Surrogate-model predictions (not calculations)

BaAsF (C2/m); ML-r2SCAN+rVV10; ω_p: 2.24 eV
ScCuAu4Mn2 (Pnma); ML-r2SCAN meta-GGA; ω_p: 4.00 eV
Ir3CuO (P63); ML-r2SCAN meta-GGA; ω_p: 4.06 eV
CuAu7 (Fm-3m); ML-r2SCAN meta-GGA; ω_p: 8.17 eV
RbKBaCu (Pmn21); ML-r2SCAN meta-GGA; ω_p: 2.21 eV
Ca3LaGeSbRhN2 (P4/nmm); ML-r2SCAN meta-GGA; ω_p: 2.99 eV
YMn9Co3 (C2/m); ML-r2SCAN meta-GGA; ω_p: 1.80 eV
La2Zn3InAu2 (P-6m2); ML-r2SCAN meta-GGA; ω_p: 3.80 eV
CrHf3S8 (R-3m); ML-r2SCAN+rVV10; ω_p: 1.74 eV
ScCuSbP (P2); ML-r2SCAN meta-GGA; ω_p: 3.76 eV
Ti6IrPt (Pm-3); ML-r2SCAN meta-GGA; ω_p: 2.99 eV
Ni5AlB2 (Immm); ML-r2SCAN meta-GGA; ω_p: 4.19 eV
Sr2MgPt2 (C2/c); ML-r2SCAN meta-GGA; ω_p: 3.00 eV
YTiNi2 (P21/m); ML-r2SCAN meta-GGA; ω_p: 3.09 eV
NbMoB3 (Cmcm); ML-r2SCAN meta-GGA; ω_p: 5.37 eV
YMg2Sc3Co10B4 (P4/mbm); ML-r2SCAN meta-GGA; Drude plasma frequency calculated with r2SCAN: 2.30 eV
Th3Ti4V2Mo11 (Cm); ML-r2SCAN meta-GGA; ω_p: 3.17 eV
Ba3La2Ge2Se4 (P63/mmc); ML-r2SCAN+rVV10; ω_p: 1.71 eV
SiRh2Al3 (Cmcm); ML-r2SCAN meta-GGA; ω_p: 4.35 eV
SmTiSi (P-62m); ML-r2SCAN meta-GGA; ω_p: 1.62 eV
Fe2MnCd (Amm2); ML-r2SCAN meta-GGA; ω_p: 4.87 eV
Ti4IrGe8 (P-3m1); ML-r2SCAN meta-GGA; ω_p: 2.76 eV
Pd6Ag2Sn (C2/m); ML-r2SCAN meta-GGA; ω_p: 4.62 eV
Ca2CuPdPb6 (I4/mmm); ML-r2SCAN meta-GGA; ω_p: 4.44 eV
Ca3Au2Ga (P4/mmm); ML-r2SCAN meta-GGA; ω_p: 5.71 eV
La2MnIr4Ga3 (P-4m2); ML-r2SCAN meta-GGA; ω_p: 2.31 eV
La5NiSnAs6 (P21); ML-r2SCAN meta-GGA; ω_p: 1.71 eV
NiPdB (Fdd2); ML-r2SCAN meta-GGA; Drude plasma frequency calculated with r2SCAN: 3.72 eV
FeCoPd6 (C2/m); ML-r2SCAN meta-GGA; ω_p: 4.86 eV
Y2Ni3Ga (R-3m); ML-r2SCAN meta-GGA; ω_p: 4.27 eV
EuCo6GeIrPt (P-62m); ML-r2SCAN meta-GGA; ω_p: 3.00 eV
Zr6Mo5Rh (Immm); ML-r2SCAN meta-GGA; ω_p: 5.55 eV